ML estimates for real and hypothetical materials (not simulated directly):

an ML model of a learned potential run on amorphous Sr77As23 oxynitride with 13% N finished: density = 4.31 g cm⁻³
ML-r2SCAN run on La5Mg4SnIr [Immm] finished: predicted band-gap energy = 0.00 eV
ML-HSE06 run on NaCdHfSbO6 [P42/mmc] finished: ε_inf = 3.84
ML-HSE06 run on RbAlO2 [Fd-3m] finished: predicted band-gap energy = 5.33 eV